Estimates for ideal, clean interfaces

BaAg$_{2}$(112) on TbZn(110) / estimated r2SCAN+rVV10 / interface separation energy 1.65 J/m²
K(110) bonded to La-ended La$_{2}$SiO$_{5}$(010) (X1 oxyorthosilicate type) / estimated r2SCAN+rVV10 (remark: this method failed a lab check: a work of adhesion's change between two substrates) / work of interfacial separation per unit area 0.42 J/m²